ML estimates for possibly hypothetical materials (not calculations).

At the ML-r2SCAN+rVV10 level, bilayer Mn(SH)2 (remark: this method failed a lab check) shows a work of separation W_sep of 0.360 J/m^2.

At the ML-r2SCAN+rVV10 level, bilayer PtGeS4 (remark: this method failed a lab check) shows a work of separation W_sep of 0.304 J/m^2.

At the ML-r2SCAN+rVV10 level, bilayer Sb2S3 (remark: this method failed a lab check) shows a work of separation W_sep of 0.291 J/m^2.

At the ML-r2SCAN+rVV10 level, bilayer Ta3SeI7 (remark: this method failed a lab check) shows a work of separation W_sep of 0.264 J/m^2.

At the ML-r2SCAN+rVV10 level, bilayer CuTe2I (remark: this method failed a lab check) shows a work of separation W_sep of 0.301 J/m^2.

At the ML-r2SCAN+rVV10 level, bilayer V2Se (remark: this method failed a lab check) shows a work of separation W_sep of 0.489 J/m^2.

At the ML-r2SCAN+rVV10 level, bilayer AgTe (remark: this method failed a lab check) shows a work of separation W_sep of 0.366 J/m^2.

According to ML-r2SCAN+rVV10, bilayer NbCoTe5 (remark: this method failed a lab check) has a work of separation W_sep of 0.375 J/m^2.

At the ML-r2SCAN+rVV10 level, bilayer YTe2 (remark: this method failed a lab check) shows a work of separation W_sep of 0.346 J/m^2.

At the ML-r2SCAN+rVV10 level, bilayer InI3 (remark: this method failed a lab check) shows a work of separation W_sep of 0.185 J/m^2.

According to ML-r2SCAN+rVV10, bilayer GaCoTe4 (remark: this method failed a lab check) has a work of separation W_sep of 0.437 J/m^2.

At the ML-r2SCAN+rVV10 level, bilayer TaS3 (remark: this method failed a lab check) shows a work of separation W_sep of 0.345 J/m^2.

At the ML-r2SCAN+rVV10 level, bilayer MnSb2Se4 (remark: this method failed a lab check) shows a work of separation W_sep of 0.307 J/m^2.

At the ML-r2SCAN+rVV10 level, bilayer TeO2 (remark: this method failed a lab check) shows a work of separation W_sep of 0.448 J/m^2.

At the ML-r2SCAN+rVV10 level, bilayer TaOCl2 (remark: this method failed a lab check) shows a work of separation W_sep of 0.227 J/m^2.

According to ML-r2SCAN+rVV10, bilayer TaOBr2 (remark: this method failed a lab check) has a work of separation W_sep of 0.234 J/m^2.

At the ML-r2SCAN+rVV10 level, bilayer NbMnSe5 (remark: this method failed a lab check) shows a work of separation W_sep of 0.376 J/m^2.

At the ML-r2SCAN+rVV10 level, bilayer VO(OH) (remark: this method failed a lab check) shows a work of separation W_sep of 0.787 J/m^2.

At the ML-r2SCAN+rVV10 level, bilayer Ta2CS2 (remark: this method failed a lab check) shows a work of separation W_sep of 0.385 J/m^2.

At the ML-r2SCAN+rVV10 level, bilayer NbS2F2 (remark: this method failed a lab check) shows a work of separation W_sep of 0.258 J/m^2.

According to ML-r2SCAN+rVV10, bilayer LuPS4 (remark: this method failed a lab check) has a work of separation W_sep of 0.228 J/m^2.

According to ML-r2SCAN+rVV10, bilayer AgBiP2Se6 (remark: this method failed a lab check) has a work of separation W_sep of 0.262 J/m^2.

According to ML-r2SCAN+rVV10, bilayer InBr3 (remark: this method failed a lab check) has a work of separation W_sep of 0.176 J/m^2.